Estimated by a model fitted to DFT

With ML-r2SCAN+rVV10, we obtain for cubic ErAs (100) on top of orthorhombic Sr2Sn (001) (remark: this method failed a lab check: work of separation) a work of separation of 0.85 J m⁻². Calculations on cubic TiC (100) on top of orthorhombic NiSb2 (010) with ML-r2SCAN+rVV10 yield a work of separation of 1.05 J m⁻². With ML-r2SCAN+rVV10, we obtain for tetragonal TaMoN (001) on top of hexagonal Pt2Ge (10-11) a work of separation of 2.1 J m⁻². With ML-r2SCAN+rVV10, we obtain for cubic Li (110) on top of orthorhombic MoGe2 (100) a work of separation of 2.08 J m⁻². With ML-r2SCAN+rVV10, we obtain for Fd-3m MgCu2(111) on P63/mmc Tb(10-11) a work of separation of 2.92 J m⁻². With ML-r2SCAN+rVV10, we obtain for hexagonal PtSn (10-11) on top of orthorhombic PtO2 (110) (remark: this method failed a lab check: work of separation) a work of separation of 2.61 J m⁻². Calculations on cubic CoSi (111) on top of hexagonal CdBr2 (0001) with ML-r2SCAN+rVV10 (remark: this method failed a lab check: work of separation) yield a work of separation of 0.46 J m⁻². Calculations on tetragonal FePt (101) on top of cubic Nb (100) with ML-r2SCAN+rVV10 yield a work of separation of 4.23 J m⁻². Calculations on orthorhombic YSi (111) on top of cubic CdS (110) with ML-r2SCAN+rVV10 (remark: this method failed a lab check: work of separation) yield a work of separation of 1.21 J m⁻². Calculations on cubic Cs (100) on top of cubic LiAlGe (110) with ML-r2SCAN+rVV10 (remark: this method failed a lab check: work of separation) yield a work of separation of 0.59 J m⁻². Calculations on cubic RbCaF3 (100) on top of cubic SrO (100) with ML-r2SCAN+rVV10 yield a work of separation of 0.68 J m⁻². With ML-r2SCAN+rVV10, we obtain for cubic Pd3Sn (100) on top of orthorhombic ZrPtGe (101) a work of separation of 3.6 J m⁻². Calculations on hexagonal Pt2Ge (10-10) on top of tetragonal Bi2O2Te (112) with ML-r2SCAN+rVV10 (remark: this method failed a lab check: work of separation) yield a work of separation of 1.52 J m⁻². Calculations on cubic YP (100) on top of tetragonal Cu2HgSiTe4 (001) with ML-r2SCAN+rVV10 (remark: this method failed a lab check: work of separation) yield a work of separation of 0.71 J m⁻². With ML-r2SCAN+rVV10, we obtain for cubic Ge (111) on top of trigonal SrSb2O6 (11-20) a work of separation of 1.63 J m⁻². Calculations on Fm-3m ThGe(100) on P-3m1 SrMg2N2(0001) with ML-r2SCAN+rVV10 (remark: this method failed a lab check: work of separation) yield a work of separation of 1.38 J m⁻². Calculations on Pnma Cr3C2(001) on Pnma SrNbO3(010) with ML-r2SCAN+rVV10 yield a work of separation of 3.54 J m⁻². Calculations on trigonal GeO2 (01-11) on top of orthorhombic Cd2GeAs4 (001) with ML-r2SCAN+rVV10 yield a work of separation of 1.48 J m⁻². With ML-r2SCAN+rVV10, we obtain for cubic Nb (111) on top of trigonal SiO2 (10-10) (remark: this method failed a lab check: work of separation) a work of separation of 3 J m⁻². Calculations on hexagonal NiSb (0001) on top of rhombohedral AlF3 (10-14) with ML-r2SCAN+rVV10 (remark: this method failed a lab check: work of separation) yield a work of separation of 0.8 J m⁻². Calculations on cubic TaIr3 (111) on top of rhombohedral GaF3 (0001) with ML-r2SCAN+rVV10 (remark: this method failed a lab check: work of separation) yield a work of separation of 1.92 J m⁻². With ML-r2SCAN+rVV10, we obtain for Sr(111) on CaSnO3(001) (orthorhombic perovskite structure) (remark: this method failed a lab check: a work of adhesion's change between two substrates) a work of separation of 2.35 J m⁻². Calculations on tetragonal Ir3Si (001) on top of cubic SrO (100) with ML-r2SCAN+rVV10 (remark: this method failed a lab check: work of separation) yield a work of separation of 1.25 J m⁻². Calculations on tetragonal NbRu (111) on top of tetragonal BaNb7O9 (001) with ML-r2SCAN+rVV10 yield a work of separation of 2.42 J m⁻².